Machine-learning estimates, not calculations

Task: estimate the ML-r2SCAN+rVV10 result for a TbMg(110) (Pm-3m)/NiS(02-21) (R3m) junction.
Answer: work of separation per unit area 3.07 J/m^2

Q: What does ML-r2SCAN+rVV10 give for a GaN(100) (F-43m)/TaRuSb(110) (F-43m) junction?
A: The work of separation per unit area is 3.88 J/m^2.

Q: What does ML-r2SCAN+rVV10 give for I4/mcm Ta2Si(112) on R-3c TeO3(0001) (remark: this method failed a lab check: work of separation)?
A: The work of separation per unit area is 7.32 J/m^2.

Task: estimate the ML-r2SCAN+rVV10 result for an InAs(100) (F-43m)/TiCoSb(110) (F-43m) junction.
Answer: work of separation per unit area 2.11 J/m^2

Task: estimate the ML-r2SCAN+rVV10 result for a Pb(100) (Fm-3m)/TaN(10-10) (P-62m) junction.
Answer: work of separation per unit area 2.05 J/m^2

Q: What does ML-r2SCAN+rVV10 give for a NdPt2(110) (Fd-3m)/Cu(110) (Fm-3m) junction?
A: The work of separation per unit area is 3.04 J/m^2.

Q: What does ML-r2SCAN+rVV10 give for a FeGa3(001) (P42/mnm)/CuGaO2(01-12) (R-3m) junction?
A: The work of separation per unit area is 1.16 J/m^2.

Task: estimate the ML-r2SCAN+rVV10 result for a Mo5Ge3(100) (I4/mcm)/Rh(111) (Fm-3m) junction.
Answer: work of separation per unit area 3.45 J/m^2